compound  space group  method  result
zirconium triselenide  Cmcm, #63  ML-GW (G₀W₀@r2SCAN)  estimated E<sub>g</sub> (direct) 1.44 eV
GeC  P63mc  ML-r2SCAN shifted to the HSE06 gap  Abbe value 22.1
ZrPd4Ir3  Pmma  ML-r2SCAN  maximum ρλ over the transport axes 18.6 ×10⁻¹⁶ Ω m²
intermetallic La<sub>3</sub>Al<sub>2</sub>Sn<sub>4</sub>  R-3, #148  ML-r2SCAN  bulk/shear modulus ratio 2.04
AgBi<sub>3</sub>S<sub>5</sub> (silver bismuth sulfide)  Pm, #6  ML-HSE06  clamped-ion polarisability 41.7 Å³ per formula unit
Sr2Mg3AuGa4  P-6m2  ML-r2SCAN  average volume per atom 23.1 A^3/atom
intermetallic Ca<sub>3</sub>Mn<sub>2</sub>Co<sub>7</sub>  P2/m, #10  ML-r2SCAN  bulk/shear modulus ratio 2.19
K<sub>2</sub>Cu(SO<sub>4</sub>)Br<sub>2</sub>  Pnma, #62  ML-r2SCAN  constant-volume specific heat capacity at 298 K 0.501 J g⁻¹ K⁻¹